BiPdDy (F-43m, No. 216), V<sub>Dy</sub>
functional: ML-DFT-HSE06
remark: further charges may be stable; 4f levels left out
transition level ε(0/-1) measured down from the CBM: 0.2 eV

Sr<sub>3</sub>Ba<sub>3</sub>Sb<sub>2</sub>N<sub>2</sub> (P6<sub>3</sub>/mmc, No. 194), Li<sub>Sr</sub>
functional: ML-r²SCAN+rVV10 with HSE06 band edges
remark: further charges may be stable
transition level ε(0/-1) measured down from the CBM: 1.3 eV

Ge2TcO6 (P21/c), Ge vacancy
functional: ML-r²SCAN with HSE06 band edges
remark: further charges may be stable
transition level ε(0/-1) measured down from the CBM: 1.9 eV

Rb<sub>2</sub>S<sub>2</sub> (dirubidium disulfide) (P-62m, No. 189), H<sub>i</sub>
functional: ML-r²SCAN+rVV10 with HSE06 band edges
remark: further charges may be stable
transition level ε(0/-1) measured down from the CBM: 1.4 eV

CuSrSeF (P4/nmm, No. 129), V<sub>F</sub>
functional: ML-DFT-HSE06
remark: further charges may be stable
transition level ε(0/-1) measured down from the CBM: 0.0 eV

NaGaTe2 (I-42d), Mg on Ga's site
functional: ML-DFT-HSE06
remark: further charges may be stable
transition level ε(0/-1) measured down from the CBM: 2.1 eV

AgMg2AlTe4 (I-42m), Ag vacancy
functional: ML-DFT-HSE06
remark: further charges may be stable
transition level ε(0/-1) measured down from the CBM: 2.5 eV

NiGeSi<sub>3</sub>B<sub>28</sub>As<sub>30</sub> (Cm, No. 8), Al<sub>Ge</sub>
functional: ML-r²SCAN with HSE06 band edges
remark: further charges may be stable
transition level ε(0/-1) measured down from the CBM: 1.0 eV

Y<sub>2</sub>O<sub>3</sub> (yttrium(III) oxide) (C2/m, No. 12), Zr<sub>Y</sub>
functional: ML-r²SCAN with HSE06 band edges
remark: further charges may be stable
transition level ε(0/-1) measured down from the CBM: 0.3 eV

Si2Se3S (Cm), Nb on Si's site
functional: ML-DFT-HSE06
remark: further charges may be stable
transition level ε(0/-1) measured down from the CBM: 0.5 eV

Ag2Ga2SeO3 (C2), O vacancy
functional: ML-DFT-HSE06
remark: further charges may be stable
transition level ε(0/-1) measured down from the CBM: 0.0 eV

AgSnO(AsO₄) (C2/c), C substitutional on O
functional: ML-r²SCAN with HSE06 band edges
remark: further charges may be stable
transition level ε(0/-1) measured down from the CBM: 0.6 eV

La<sub>2</sub>W<sub>3</sub>O<sub>12</sub> (lanthanum(III) tungstate) (Pbcn, No. 60), V<sub>O</sub>
functional: ML-r²SCAN with HSE06 band edges
remark: further charges may be stable
transition level ε(0/-1) measured down from the CBM: 0.3 eV

MgF2 (Pnma), interstitial F
functional: ML-DFT-HSE06
remark: further charges may be stable
transition level ε(0/-1) measured down from the CBM: 6.5 eV

Al<sub>2</sub>Ag<sub>2</sub>SeTe<sub>3</sub> (C2, No. 5), V<sub>Te</sub>
functional: ML-DFT-HSE06
remark: further charges may be stable
transition level ε(0/-1) measured down from the CBM: 0.9 eV

Ge<sub>2</sub>MoO<sub>6</sub> (P6<sub>3</sub>/mmc, No. 194), Tm<sub>Mo</sub>
functional: ML-r²SCAN+rVV10 with HSE06 band edges
remark: further charges may be stable; 4f levels left out
transition level ε(0/-1) measured down from the CBM: 1.6 eV